Estimated by a model fitted to DFT

crystal & functional & remark & result \\
\hline
Mo(110)/Zr$_2$N$_2$S(0001) & ML-estimated r²SCAN+rVV10 & this method failed a lab check: work of separation & ideal work of separation (W$_{sep}$) 3.12 J/m2 \\
P4/mmm BaNb4O6(001) on P-4m2 AlGaAs2(100) [zincblende (110)] & ML-estimated r²SCAN+rVV10 & this method failed a lab check: work of separation & ideal work of separation (W$_{sep}$) 0.7 J/m2 \\
Fm-3m ThN(111) on C2/m Al2O3(100) & ML-estimated r²SCAN+rVV10 & this method failed a lab check: work of separation & ideal work of separation (W$_{sep}$) 0.95 J/m2 \\
Mo$_2$B(211)/Ba$_3$In$_2$O$_6$(001) & ML-estimated r²SCAN+rVV10 & this method failed a lab check: work of separation & ideal work of separation (W$_{sep}$) 1.66 J/m2 \\
TiSi$_2$(010) (Cmcm)/HfTe$_2$(0001) & ML-estimated r²SCAN+rVV10 & - & ideal work of separation (W$_{sep}$) 1.26 J/m2 \\
Ni$_3$Sn$_4$(001)/NbRh$_3$(100) & ML-estimated r²SCAN+rVV10 & - & ideal work of separation (W$_{sep}$) 3.7 J/m2 \\
SrTl(100)/LiH(100) & ML-estimated r²SCAN+rVV10 & this method failed a lab check: work of separation & ideal work of separation (W$_{sep}$) 0.5 J/m2 \\
CuPN$_2$(100)/Bi$_4$Te$_3$(10$\bar{1}$4) & ML-estimated r²SCAN+rVV10 & - & ideal work of separation (W$_{sep}$) 1.35 J/m2 \\
PdCu$_3$(100)/GeSe(001) & ML-estimated r²SCAN+rVV10 & this method failed a lab check: work of separation & ideal work of separation (W$_{sep}$) 1.66 J/m2 \\
LaCuO$_3$(11$\bar{2}$0)/Pt$_3$Si(10$\bar{1}$) & ML-estimated r²SCAN+rVV10 & - & ideal work of separation (W$_{sep}$) 2.56 J/m2 \\
Nb$_3$Se$_4$(10$\bar{1}$0)/Ba$_2$HfS$_4$(001) & ML-estimated r²SCAN+rVV10 & this method failed a lab check: work of separation & ideal work of separation (W$_{sep}$) 0.89 J/m2 \\
Ir(001)/SrMoO$_3$(110) interface & ML-estimated r²SCAN+rVV10 & this method has passed no lab check, and failed one on pairs that react & separation work 2.86 J/m2 \\
Fe$_4$N(110)/Te(10$\bar{1}$0) & ML-estimated r²SCAN+rVV10 & this method failed a lab check: work of separation & ideal work of separation (W$_{sep}$) 2.63 J/m2 \\
FePd(001)/CaMoO$_4$(001) & ML-estimated r²SCAN+rVV10 & this method failed a lab check: work of separation & ideal work of separation (W$_{sep}$) 1.95 J/m2 \\
ScAl$_3$(110)/PtSn$_2$(111) & ML-estimated r²SCAN+rVV10 & - & ideal work of separation (W$_{sep}$) 1.93 J/m2 \\
NiAs(10$\bar{1}$0)/Cr$_2$AlC(10$\bar{1}$0) & ML-estimated r²SCAN+rVV10 & - & ideal work of separation (W$_{sep}$) 1.56 J/m2 \\